These calculated values have been blurred a little, so none is exact.

Modelling Sn in place of Ge or Si at the interface of Ge on Si(110) (1.59×10¹⁴ per cm²) with approximate HSE06 hybrid DFT, one finds that the partitioning energy (bulk Ge minus bulk Si) is 0.06 eV.
Property: ΦBn shift; system: C for Si in the film (site 2, with 4 Ti and 4 Si as neighbours) at a contact of amorphous Ti0.50Si0.50 on Si, sample 3; approximate HSE06 + spin-orbit coupling value: about 0.0 eV.
Using approximate HSE06 hybrid DFT, we find that the E(2+/+) - E_VBM for Si on Al's site next to a vacancy of La in rhombohedral LaAlO3 (R-3c) (remark: the host may rearrange around Si_Al–v_La(+2); a lower state of Si_Al–v_La(+2) may be missing; the host may rearrange around Si_Al–v_La(+1)) is about 0.20 eV.
The short answer is that the approximate HSE06 hybrid DFT E(-/2-) - E_VBM for F on O's site next to Zr on Sc's site in cubic Sc2O3 (Ia-3) is about 5.88 eV.
With approximate r2SCAN (VASP, relaxed), the segregation energy with respect to a bulk site for sample 2 of the contact of amorphous Ti0.50Ge0.50 on germanium with Ge replaced by As at plane 3, site 1 (4 Ge neighbours) is -0.62 eV.
